At the ML-r2SCAN level, La₃Nb₂V₃Bi₂O₂₀ (space group Pc, monoclinic) shows a highest polar longitudinal frequency of 951 cm-1.

At the ML-r2SCAN level, Sr2Zn(BO3)2 (space group C2/m) shows a highest polar longitudinal frequency of 1363 cm-1.

At the ML-r2SCAN+U and HSE06 level, Ba2GaP2O8(OH) (space group P21/m) shows a highest polar longitudinal frequency of 3361 cm-1.

According to ML-r2SCAN+rVV10 and r2SCAN, CuInGeSe4 (space group I-4) has a highest polar longitudinal frequency of 278 cm-1.

At the ML-r2SCAN and PBEsol+U level, SrLi₄GePb₂Se₈ (space group C2, monoclinic) shows a highest polar longitudinal frequency of 358 cm-1.

According to ML-r2SCAN, Dy₅Si₂BO₁₃ (space group P2₁/m, monoclinic) has a highest polar longitudinal frequency of 1191 cm-1.

At the ML-r2SCAN level, Co₂SO₄ (space group C2/c, monoclinic) shows a highest polar longitudinal frequency of 1049 cm-1.

According to ML-r2SCAN, Tl₂MgSiSeS₃ (space group Cm, monoclinic) has a highest polar longitudinal frequency of 549 cm-1.

According to ML-r2SCAN, Ag₃(SeO₄)F (space group P-43m, cubic) has a highest polar longitudinal frequency of 827 cm-1.

According to ML-r2SCAN and r2SCAN+rVV10, AgCa₂InSe₄ (space group Cm, monoclinic) has a highest polar longitudinal frequency of 268 cm-1.

According to ML-r2SCAN, LaAgHfO₄ (space group P4/nmm, tetragonal) has a highest polar longitudinal frequency of 746 cm-1.

According to ML-r2SCAN+U and HSE06, CsSr₂UO₅ (space group Immm, orthorhombic) has a highest polar longitudinal frequency of 675 cm-1.

According to ML-r2SCAN+U and HSE06, Pt₃Al₄Ta₆O₂₄ (space group P-1, triclinic) has a highest polar longitudinal frequency of 943 cm-1.

At the ML-r2SCAN and r2SCAN+rVV10 level, Ba₄GeSe₅ (space group Cmcm, orthorhombic) shows a highest polar longitudinal frequency of 207 cm-1.

According to ML-r2SCAN+U and HSE06, Be₃Mn₄Ge₃O₁₂Hf (space group P-43n, cubic) has a highest polar longitudinal frequency of 913 cm-1.

At the ML-r2SCAN and r2SCAN+rVV10 level, BaSr₂Sb₂ (space group P-3m1, trigonal) shows a highest polar longitudinal frequency of 158 cm-1.